{"compound": "(101) monoclinic Al2GaScO6 surface", "space_group": "Cm, monoclinic", "method": "ML-r²SCAN", "ionization potential (IP) [eV]": 7.04}
{"compound": "(151) orthorhombic Ir2NiSc3 surface", "space_group": "Cmmm, orthorhombic", "method": "ML-r²SCAN", "surface energy σ [J/m²]": 1.81}
{"compound": "(10-14) trigonal Ga2Cu2Mn4N surface", "space_group": "P-3m1, trigonal", "method": "ML-r²SCAN", "work function [eV]": 4.21}
{"compound": "stack with a mixed oxide of calcium (50%) and tin (50%) between amorphous SiO2 and amorphous HfO2", "method": "ML-r²SCAN", "remark": "a learned potential made the glass; this method failed a lab check; the HfO2 is largely crystalline", "ΔVth [V]": -0.467}
{"compound": "monoclinic K2(H6TeO6)(NO3)2·2H2O", "space_group": "P21/c, monoclinic", "method": "ML-r²SCAN", "K0 [GPa]": 22.0}
{"compound": "amorphous Ge31Ga12Te57", "method": "ML-r²SCAN+D3", "remark": "a learned potential made the glass", "formation energy E_f [eV per atom]": -0.04}
{"compound": "Ac2Ge2AsC3", "space_group": "P4/mmm", "method": "ML-r²SCAN+rVV10", "formation enthalpy [eV per atom]": -0.43}
{"compound": "Sr2AlSbO5", "space_group": "P4/nmm", "method": "ML-GGA-PBEsol", "formation enthalpy [eV per atom]": -2.57}
{"compound": "Zn4P6N12Se", "space_group": "I-43m", "method": "ML-r²SCAN", "ε∞": 4.26}
{"compound": "trigonal Bi6SnIn2Ba3", "space_group": "P-3m1, trigonal", "method": "ML-r²SCAN+rVV10", "Drude plasma energy ħΩ_p [eV]": 3.78}
{"compound": "barium tetragermanate-type BaSi4O9", "space_group": "P321, trigonal", "system": "silicon-site nickel", "method": "ML-HSE", "remark": "further charges may be stable", "(0/-1) level relative to the valence band maximum [eV]": 1.51}
{"compound": "CoAl2O4(100) with a SrRuO3(101) overlayer, coincidence cell 2", "method": "ML-r²SCAN+rVV10 with HSE06 band edges", "remark": "this method failed a lab check", "n-type SBH [eV]": 3.17}
{"compound": "Mg7Hg8NiO16", "space_group": "C2/m", "system": "(110) surface, from the bulk band edges", "method": "ML-r²SCAN", "ionization potential (IP) [eV]": 5.27}
{"compound": "rhombohedral Ga2O3", "space_group": "R-3c, rhombohedral", "system": "oxygen-site fluorine", "method": "ML-DD-RSH-CAM", "remark": "further charges may be stable", "(+1/0) level relative to the valence band maximum [eV]": 5.87}
{"compound": "(101) tetragonal InPd14As surface", "space_group": "P4/mmm, tetragonal", "method": "ML-RPBE", "DFT-RPBE adsorption energy E_ads of H [eV]": -0.41}
{"compound": "trigonal Mo2SeS3", "space_group": "P3m1, trigonal", "system": "selenium-site bromine, growth conditions giving the lowest defect formation energy", "method": "ML-r²SCAN+rVV10 with HSE06 band edges", "remark": "further charges may be stable", "defect formation enthalpy with the Fermi energy at midgap [eV]": 0.90}
{"compound": "Cs2Li2CeS4", "space_group": "C2/m", "system": "(001) surface", "method": "ML-r²SCAN+rVV10", "ionization potential (IP) [eV]": 2.88}
{"compound": "Gd8Sc23LaO48", "space_group": "P2", "method": "ML-r²SCAN", "predicted electronic band gap [eV]": 4.26}
{"compound": "tetragonal GaY4CF", "space_group": "P-421m, tetragonal", "method": "ML-r²SCAN", "formation enthalpy [eV per atom]": -1.20}
{"compound": "Ga2AsP(001) contacted by TiCu2Al", "method": "ML-r²SCAN", "interfacial energy [J/m²]": 0.84}
{"compound": "LiCr2P3S3O6", "space_group": "P-1", "method": "ML-r²SCAN+rVV10", "predicted electronic band gap [eV]": 1.23}
{"compound": "rhombohedral Zn7V5MnTi35Zr28", "space_group": "R-3m, rhombohedral", "method": "ML-r²SCAN", "K0 [GPa]": 101}
{"compound": "orthorhombic AsTeO4Br", "space_group": "Pnma, orthorhombic", "method": "ML-r²SCAN+rVV10", "electron effective mass m* [m_0]": 1.02}
{"compound": "tetragonal Hf2Th3Sb2O", "space_group": "P4/mmm, tetragonal", "method": "ML-r²SCAN", "K0 [GPa]": 107}